Machine-learning estimates, not calculations

According to estimated r²SCAN+rVV10, the L10 MnPt (110)/tetragonal MnIr (110) interface has a work of separation (WoS) of 4.84 J/m2.
At the estimated r²SCAN+rVV10 level, the orthorhombic CoGe$_{2}$ (110)/δ-ZnCl$_{2}$ (100) interface (remark: this method failed a lab check: work of separation) shows a work of separation (WoS) of 0.96 J/m2.
According to estimated r²SCAN+rVV10, Pnnm InS(010) on R-3m CdCl2(0001) has a work of separation (WoS) of 0.18 J/m2.
According to estimated r²SCAN+rVV10, R-3 BiI3(01-12) on Pnma LaAsTe(001) has a work of separation (WoS) of 0.83 J/m2.
At the estimated r²SCAN+rVV10 level, the L12 ThRh$_{3}$ (111)/loellingite FeAs$_{2}$ (010) interface (remark: this method failed a lab check: work of separation) shows a work of separation (WoS) of 3.37 J/m2.
At the estimated r²SCAN+rVV10 level, the W (110)–ZnF$_{2}$ (110) (rutile type) interface (remark: this method failed a lab check: a work of adhesion's change between two substrates) shows an interfacial cleavage energy of 0.93 J/m2.
At the estimated r²SCAN+rVV10 level, the cubic ScSb (100)/cubic TiW (100) [bcc (100)] interface shows a work of separation (WoS) of 2.13 J/m2.
According to estimated r²SCAN+rVV10, the monoclinic Ta$_{6}$S (001)/cubic VH$_{2}$ (111) interface has a work of separation (WoS) of 3.41 J/m2.
According to estimated r²SCAN+rVV10, the hexagonal BaAg$_{5}$ (11$\bar{2}$1)/tetragonal W$_{5}$Si$_{3}$ (101) interface has a work of separation (WoS) of 2.62 J/m2.
According to estimated r²SCAN+rVV10, the hexagonal Be (10$\bar{1}$0)/monoclinic ZnV$_{2}$O$_{6}$ (10$\bar{1}$) interface (remark: this method failed a lab check: work of separation) has a work of separation (WoS) of 2.11 J/m2.
According to estimated r²SCAN+rVV10, BaTe (100) deposited on K2PtCl4 (001) has a work of separation (WoS) of 0.18 J/m2.
At the estimated r²SCAN+rVV10 level, the cubic K$_{2}$Pt (111)/cubic Li$_{2}$Te (111) interface shows a work of separation (WoS) of 0.44 J/m2.
According to estimated r²SCAN+rVV10, the marcasite-type CuSe$_{2}$ (101)/tetragonal CoPt (100) interface has a work of separation (WoS) of 2.63 J/m2.
At the estimated r²SCAN+rVV10 level, the orthorhombic CoGe$_{2}$ (111)/orthorhombic Cr$_{3}$C$_{2}$ (100) interface shows a work of separation (WoS) of 3.6 J/m2.
According to estimated r²SCAN+rVV10, the hexagonal GaN (11$\bar{2}$0)/tetragonal NiSi$_{3}$P$_{4}$ (101) interface has a work of separation (WoS) of 1.59 J/m2.
At the estimated r²SCAN+rVV10 level, the orthorhombic Pd$_{3}$Te$_{2}$ (010)/tetragonal YSi$_{2}$ (001) interface shows a work of separation (WoS) of 2.6 J/m2.